Q: What does ML-DFT-HSE06 give for the (011) surface of MnSn2O6 in Pbcn (from the bulk band edges)?
A: The E_vac − E_VBM is 8.49 eV.